Estimates from a network trained on simulations for real and hypothetical materials

ML-GW (G₀W₀@r2SCAN) predicts that Ge2HfO12SnZr2 [C2] has a predicted E_gap of 5.9 eV.
ML-r2SCAN+rVV10 gives a-Ga0.43B0.38P0.19O1.69 (remark: a learned potential made the glass) a tensile modulus of 56 GPa.
ML-r2SCAN+U+rVV10 gives Br47Cs14Hg7Mn8Na [P21/c] a predicted E_gap of 1.2 eV.
ML-HSE predicts that a native mercury interstitial (Hg_i) in Hg3PbS4 [I-42m] (remark: further charges may be stable) has an E(0/+) - E_VBM of 1.1 eV.
ML-r²SCAN predicts that BBa3O3Sb [P63/mmc] (at 300 K) has an isotope-pure lattice thermal conductivity (LTC) of 1.9 W/m·K.
ML-r²SCAN gives Hf13Pu [Fm-3c] an ωp of 2.1 eV.
ML-r²SCAN gives the (1 0 1) surface plane of ordered CsCd0.75Zn0.25GaTe3 [C2/c] a specific surface energy of 0.2 J m⁻².
ML-r2SCAN+rVV10 with HSE06 band edges predicts that Fm-3m PbF2(111) on Fm-3m Xe(111) has a VBO (film relative to the substrate) of 0.7 eV.
ML-r2SCAN with HSE06's shift predicts that a-Ta0.85Sr0.15O2.275 (remark: a learned potential made the glass; this method failed a lab check) has a predicted optical gap E_opt from Tauc extrapolation of 4.7 eV.
ML-r²SCAN gives the (1 1 1) surface plane of Ag6BaCa5 [Cmmm] a work function of 2.7 eV.
ML-r²SCAN predicts that DyNaO2 [I41/amd] has a κL (avg., isotopically pure, 300 K, r2SCAN-BTE) of 7 W/m·K.
ML-r²SCAN predicts that Ba3Ge4Mn2O14 [C2] has an effective mass of electrons of 4 m_0.